Predictions of a model fitted to DFT for materials that may not exist (not simulated directly)

At the ML model of a dielectric-dependent hybrid+SOC level, β-Al0.75Ga1.25O3/β-Al1.25Ga0.75O3 on β-Ga2O3(001) (remark: this method failed a lab check) shows a VBO (β-Al0.75Ga1.25O3 − β-Al1.25Ga0.75O3) of 0.14 eV. According to ML-r2SCAN with HSE06 band edges, a Br_S center in γ-lithium orthothiophosphate (optimal growth conditions for forming the defect) (remark: further charges may be stable) has a formation energy with the Fermi level at midgap of 1.70 eV. According to ML-r2SCAN+rVV10 with HSE06 band edges, R-3m Th3N4(0001) on P-4m2 Ga2AsP(001) [zincblende (100)] has a VBO (Th3N4 − Ga2AsP) of -0.64 eV. At the ML-r2SCAN level, Ca3Y2CuAgS3O4 in P2/m shows a me* of 0.53 mₑ.